Approximate values: calculated results with some random noise added.

Going by approximate r²SCAN+rVV10 with HSE06 band edges, the electron injection barrier for the TiSi2(111) [Fddd]/AgI(110) interface (remark: this method failed a lab check: a barrier's change between two metals on one substrate) should be about 1.52 eV.
Method: approximate HSE06 with spin–orbit coupling; property: electron injection barrier shift; structure: Se_Si at the a-Ti0.50Si0.50/Si contact (plane 1, site 1, 4 Si neighbours, sample 20); value: about -0.3 eV.
System: C_i migration in wurtzite ZnO (charge state +4); functional: approximate r2SCAN; upper-bound estimate of the three-dimensional migration energy barrier: 1.70 eV.
The approximate r²SCAN with HSE06 band edges number for the hole injection barrier of a Ti3Pd5/ZnSe(001) Schottky junction (remark: this method failed its lab check) is 1.47 eV.
In the approximate r2SCAN description of N on O's site next to interstitial Li in monoclinic HfO2 (P21/c), the binding energy of the complex for (N_O–Li_i)^•• from N_O^• + Li_i^• (energy released on pairing) is -0.3 eV.
Applied to Na as an interstitial at the interface of Ge on Si(111) (1.95×10¹⁴ per cm²), approximate r2SCAN gives the ΔE_seg (bulk Ge → interface) as 0.03 eV.
Checked the approximate r2SCAN segregation energy from bulk InP for interfacial S occupying As or P lattice sites in the In0.5Al0.5As/InP(001) heterostructure (at a coverage of 0.72 × 10¹⁴ atoms cm⁻²) and got 0.00 eV.
Based on approximate HSE06 with spin–orbit coupling, the E_v(Hg0.3125Zn0.6875Se0.9375Te0.0625) - E_v(Hg0.375Zn0.625S0.375Se0.625) for the interface of Hg0.3125Zn0.6875Se0.9375Te0.0625 with Hg0.375Zn0.625S0.375Se0.625, (001) orientation, at the in-plane lattice constant of ZnSe is estimated at about 0.24 eV.
Turning to Zn-site Al complexed with a Zn-site vacancy in sphalerite (ZnS) (remark: the host may rearrange around Al_Zn–v_Zn(+1)), the approximate r2SCAN charge-state transition level (+/−) referenced to the VBM amounts to -0.01 eV.
Based on approximate r²SCAN+rVV10, the W_ad (unrelaxed) for the 1L BiOI/W(111) interface (remark: the sheet didn't stay whole) is estimated at 0.3 J m⁻².
The approximate HSE06 functional places the binding energy of the complex for neutral defects (energy released on pairing) for In on Si's site next to interstitial Si in diamond cubic Si (Fd-3m) at about 1.68 eV.
Based on approximate HSE06, the barrier to long-range migration in three dimensions for Sb_i migration in zinc-blende ZnSe (charge state +1) is estimated at 0.76 eV.
The approximate HSE06 data give the metastable charge-state transition level (0/−) under the CBM for Y-site Ca complexed with Y-site Ca in C-type Y2O3 as 4.42 eV.
We report the approximate HSE06 barrier to long-range migration in three dimensions for vacancy-mediated Si diffusion on the Ge sublattice in diamond-cubic Ge (charge state -2, unpaired electrons: 2) (remark: The lowest form has the vacancy as far from the guest as the definition allows, so they may repel, and be kept together only by the definition; At the lowest form or the saddle a carrier is only weakly bound, and spreads over much of the supercell; If the spin changes on the way, to 0 unpaired electrons, the barrier in r2SCAN could be as low as 0.39 eV; If the spin changes on the way, to 0 unpaired electrons, the barrier in HSE06 could be as low as 0.41 eV) as 0.32 eV.
Evaluating the binding energy of the complex for neutral defects (energy released on pairing) for Al-site Ge complexed with Al-site Mg in alpha-Al2O3 with approximate HSE06 gives 5.59 eV.
